According to ML-r2SCAN+rVV10 with HSE06 band edges, ML phosphorene in contact with TiS₂ (remark: this method failed a lab check) has a φ_Bn of 1.3 eV.
At the ML-r2SCAN meta-GGA level, the (0001) facet of Cs₈Ge₅O₁₄ (R3̄c) shows a surface formation energy of 0.2 J/m².
At the ML-r2SCAN+rVV10 level, CuZn(110) on LiGaO2(100) (β-NaFeO2 structure) (remark: this method failed a lab check) shows a W_sep of 1.6 J/m².
At the ML-r2SCAN and HSE06 level, In₇Na₂₁Sb₂SO₂₇ (P1̄) shows an ε(0) of 11.
At the ML-HSE06, on the structure from r2SCAN+U level, BiMgFeO5 (P21/c) shows an optical dielectric constant of 4.3.
According to ML-r2SCAN+rVV10, glassy Si₁₃.₃Hf₁₂.₃La₄.₄Ti₄.₁O₆₅.₉ (remark: a learned potential made the glass) has a formation energy relative to the pure elements of -3.4 eV atom⁻¹.
At the ML-r2SCAN meta-GGA level, the (101) surface of CoFeVO5 (Pnma) shows a surface formation energy of 0.7 J/m².
According to ML-r2SCAN meta-GGA, LiZn(HSO₄)(SO₄)·2H₂O (P1) has a predicted band gap E_g of 5.8 eV.
At the ML-HSE06+SOC level, InAs/InAlAs (In content 18.75%), strained to InP (001) (remark: this method failed a lab check) shows a conduction band offset ΔE_c (positive if lower in InAs) of 1.0 eV.
At the ML-r2SCAN meta-GGA level, glassy Si₁₃.₂Y₉.₃Sc₈.₉Ta₄.₃O₆₄.₃ (remark: a learned potential made the glass) shows a predicted E_g (with band tails) of 4.2 eV.
According to ML-r2SCAN+rVV10 with HSE06 band edges, a Ta₂GaC(0001) (P6₃/mmc)/CaMg₂Sb₂(0001) (P3̄m1) stack (remark: this method failed a lab check) has a φ_Bn of 0.1 eV.
According to ML-r2SCAN+rVV10 with HSE06 band edges, the Au(001)/thortveitite-structured Y₂Si₂O₇(110) interface has a φ_Bn of 3.2 eV.
According to ML-r2SCAN meta-GGA, Cr₇Te₈ (C2/m) has a predicted band gap E_g of 0.0 eV.
At the ML model of an optimally tuned hybrid with spin-orbit coupling level, SbTeO₃Cl (Pnma) shows a predicted band gap E_g of 5.1 eV.
According to ML-HSE06 hybrid DFT, the (010) facet of CdRb₂I₃ (Pnma) (from the bulk band edges) has an ionization energy of 4.8 eV.
According to ML-r2SCAN+rVV10 with HSE06 band edges, the CoAl(110)/ZrO₂(001) (baddeleyite type) interface has a φ_Bn of 1.3 eV.
At the ML-r2SCAN+rVV10 level, BeCd2SiSe2S3 (Cmcm) shows a predicted band gap E_g of 2.2 eV.
According to an ML model of a dielectric-dependent hybrid+SOC, YAl₀.₅Sc₀.₅O₃/Ba₀.₅Sr₀.₅TiO₃, strained to SrTiO₃ (001) (remark: this method failed a lab check) has a conduction band offset ΔE_c (positive if lower in YAl₀.₅Sc₀.₅O₃) of -3.1 eV.
According to ML-r2SCAN meta-GGA, amorphous Ni73Nb11B9Ta7 (remark: a learned potential made the glass) has a density of 9.7 g/cm³.
At the ML-HSE06 hybrid DFT level, Al2MoO5 (P-1) shows a predicted band gap E_g of 1.6 eV.
According to ML-r2SCAN meta-GGA, the Fe–Zn exchange defect in ZnFe₅ (Cmmm) (charge: 0) has a formation energy of a close antisite pair of 0.0 eV.
According to ML-r2SCAN+rVV10, glassy germanium-arsenic-sulfur (27 at.% Ge, 57 at.% As and 16 at.% S) (remark: a learned potential made the glass) has an E of 38 GPa.
According to ML-r2SCAN+rVV10, amorphous Ge40Ba60 (remark: a learned potential made the glass) has an E of 25 GPa.
According to ML-r2SCAN+rVV10 with HSE06 band edges, ML PbI₂ in contact with Pt(111) (remark: this method failed a lab check) has a φ_Bn of 0.6 eV.